{"formula": "Al5Zr", "sg": "C2/m", "xc": "ML-r²SCAN", "interband contribution to ε2 at 1.25 eV": 45.5}
{"formula": "GaNi2Y2", "sg": "Immm", "xc": "ML-r²SCAN", "interband contribution to ε2 at 1.25 eV": 25.8}
{"formula": "Al3HfMgPt", "sg": "Pmma", "xc": "ML-r²SCAN", "interband contribution to ε2 at 1.25 eV": 27.4}
{"formula": "Ga11IrY", "sg": "C2/m", "xc": "ML-r²SCAN", "interband contribution to ε2 at 1.25 eV": 58.7}
{"formula": "MnS4ScY2", "sg": "P2/m", "xc": "ML-r²SCAN", "interband contribution to ε2 at 1.25 eV": 8.8}
{"formula": "Ba3Rh2Sn4", "sg": "C2/m", "xc": "ML-r²SCAN", "interband contribution to ε2 at 1.25 eV": 18.3}
{"formula": "AuGa4La2Pt3", "sg": "P4/mmm", "xc": "ML-r²SCAN", "interband contribution to ε2 at 1.25 eV": 25.8}
{"formula": "Co2Cu8GeS8Se4", "sg": "P2_1/c", "xc": "ML-r²SCAN", "interband contribution to ε2 at 1.25 eV": 7.9}
{"formula": "CIn2Mo2Y2", "sg": "C2/m", "xc": "ML-r²SCAN", "interband contribution to ε2 at 1.25 eV": 25.0}
{"formula": "Cu7Mo", "sg": "Pmmm", "xc": "ML-r²SCAN", "interband contribution to ε2 at 1.25 eV": 43.6}
{"formula": "Sr5Rh2Ga5", "sg": "Immm", "xc": "ML-r²SCAN", "interband contribution to ε2 at 1.25 eV": 21.8}
{"formula": "Hf3YPt2GaRh2", "sg": "Amm2", "xc": "ML-r²SCAN", "interband contribution to ε2 at 1.25 eV": 25.2}
{"formula": "Cu4Fe2Ge3Pt", "sg": "C2/m", "xc": "ML-r²SCAN", "interband contribution to ε2 at 1.25 eV": 38.1}
{"formula": "As2HfP2Sc3", "sg": "P3m1", "xc": "ML-r²SCAN", "interband contribution to ε2 at 1.25 eV": 11.3}
{"formula": "CoPt2Y", "sg": "R-3m", "xc": "ML-r²SCAN", "interband contribution to ε2 at 1.25 eV": 37.4}
{"formula": "Al6SrV", "sg": "P4/mmm", "xc": "ML-r²SCAN", "interband contribution to ε2 at 1.25 eV": 28.4}